Machine-learning estimates, not calculations

Crystal	Method	Remark	Work of separation [J/m²]
film of CoB(210) [Pnma] on YB₆(110) [Pm3̄m]	surrogate r2SCAN+rVV10	-	3.31
F-43m BeSe(100) on Pca21 ZrO2(100)	surrogate r2SCAN+rVV10	-	1.8
film of Nb₃Te(111) [Pm3̄n] on TiTe₂(0001) [P3̄m1]	surrogate r2SCAN+rVV10	-	1.88
film of Pt(111) [Fm3̄m] on Bi₂Ti₄O₁₁(201) [C2/c]	surrogate r2SCAN+rVV10	this method failed a lab check: work of separation	1.02
Os(0001) on La₂SiO₅(1̄01)	surrogate r2SCAN+rVV10	this method failed a lab check: a work of adhesion's change between two substrates	1.33
film of TaGe₂(101̄0) [P6₂22] on Ti₂Se(100) [Pnnm]	surrogate r2SCAN+rVV10	-	3.31
Ce(111) on TiSi2(010) (C54 structure)	surrogate r2SCAN+rVV10	this method has passed no lab check, and failed one on pairs that react	2.94
film of NdTe(100) [Fm3̄m] on HfIr₃(100) [Pm3̄m]	surrogate r2SCAN+rVV10	-	3.06
film of Hf₅Te₄(100) [I4/m] on In(001) [I4/mmm]	surrogate r2SCAN+rVV10	-	1.13
film of Mg(0001) [P6₃/mmc] on Zr₂Si(101) [I4/mcm]	surrogate r2SCAN+rVV10	-	1.94
I-42d ZnGeP2(100) on Fm-3m NaCl(100)	surrogate r2SCAN+rVV10	-	0.25
film of Ti₂InN(0001) [P6₃/mmc] on Ta₂Ni(211) [I4/mcm]	surrogate r2SCAN+rVV10	-	5.08
Zr(0001) on TiC(001)	surrogate r2SCAN+rVV10	this method has passed no lab check, and failed one on pairs that react	3.63
film of PbClF(001) [P4/nmm] on Ge₂As₂Te₅(0001) [P3̄m1]	surrogate r2SCAN+rVV10	-	0.21
P42/mnm CoGa3(100) on P63/mmc Ho(0001)	surrogate r2SCAN+rVV10	-	3.26
film of ZrNi₃(101̄0) [P6₃/mmc] on GaN(101̄0) [P6₃mc]	surrogate r2SCAN+rVV10	this method failed a lab check: work of separation	3.15
film of Ba₃SiO₅(110) [I4/mcm] on AlN(112̄0) [P6₃mc]	surrogate r2SCAN+rVV10	-	2.09
film of Ge₄As₂Te₇(0001) [R3̄m] on CaMg₂As₂(0001) [P3̄m1]	surrogate r2SCAN+rVV10	-	0.61
film of Ag(110) [Fm3̄m] on YbSi₂(112̄1) [P6/mmm]	surrogate r2SCAN+rVV10	-	1.74
film of Os(0001) [P6₃/mmc] on Zr₅Te₆(112̄0) [P3̄m1]	surrogate r2SCAN+rVV10	-	3.14
Pb(001) on TaN-terminated Ta₂N(1̄21̄1)	surrogate r2SCAN+rVV10	this method has passed no lab check, and failed one on pairs that react	1.83
film of TmTl(111) [Pm3̄m] on PtGe₂(101) [Pnnm]	surrogate r2SCAN+rVV10	-	2.5
film of CrB(010) [Cmcm] on Ti₃AlC(100) [Pm3̄m]	surrogate r2SCAN+rVV10	-	6.58
film of AgAuF₄(112) [I4/mcm] on CeO₂(111) [Fm3̄m]	surrogate r2SCAN+rVV10	-	0.73